Machine-learning estimates, not calculations

At the ML-predicted HSE06 level, O in place of one Si atom paired with Te replacing a Si atom in Si-I (remark: shallow levels aren't counted) shows a location of ε(+2/+1) above the valence band edge of 0.34 eV.

At the ML-predicted HSE06 level, S on N's site next to Y on Si's site in sinoite (Si2N2O) (remark: shallow levels aren't counted) shows a 0/-2 ionization level above the VBM of 5.65 eV.

According to surrogate HSE06, the Fe_Ge-Cl_i complex in α-quartz GeO2 in P3121 (remark: shallow levels aren't counted) has a ε(+2/+1) − E_V of 0.1 eV.

According to ML-HSE06, the first-neighbour pair formed by one Li atom in an interstitial position and the Na interstitial in germanium has a binding energy (Fermi level at the conduction band's bottom) of 0.05 eV.

At the surrogate HSE06 level, Ba substituting for Sn with a single B atom replacing Sn as its nearest neighbour in tetragonal SnO (remark: shallow levels aren't counted) shows a transition level above valence band (+1/-1) of 0.42 eV.

At the ML-r2SCAN level, Fe(i) carrying total charge +3 in monoclinic HfO2 shows an activation energy for migration of 3.05 eV.

According to surrogate HSE06, a single N atom replacing O paired with the Ge_Sc substitutional defect at nearest-neighbour distance in cubic Sc2O3 in Ia-3 (remark: shallow levels aren't counted) has a E(+3/+2) − E_VBM of 1.61 eV.

According to ML-predicted HSE06, Li on Al's site next to interstitial Cl in alpha-Al2O3 (remark: shallow levels aren't counted) has a transition level above valence band (-1/-2) of 4.35 eV.